cubic zinc telluride (ZnTe2) [#205]
functional: an ML model of an optimally tuned hybrid with spin-orbit coupling
estimated band gap: 0.89 eV

triclinic H17C19Br2O3 [#2]
functional: ML-HSE06 hybrid DFT
estimated band gap: 2.60 eV

monoclinic RuSbAs [#14]
functional: ML-HSE06 hybrid DFT
estimated band gap: 0.75 eV

C5H3BrO2 [Pna21]
functional: ML-HSE06 hybrid DFT
estimated band gap: 3.90 eV